Formula  Space group  Method  Formation enthalpy [eV per atom]
PtCu2Zn6  P-3m1  ML-r²SCAN  -0.18